Machine-learning estimates for possibly hypothetical materials:

ML-r²SCAN+U+rVV10 run on Sn(OH)4 [Pbca], (0 0 1)-oriented surface finished: specific surface energy = 0.6 J m-2
ML-r²SCAN+rVV10 run on TaNb3S8 [R-3m] finished: E_f = -1.2 eV/atom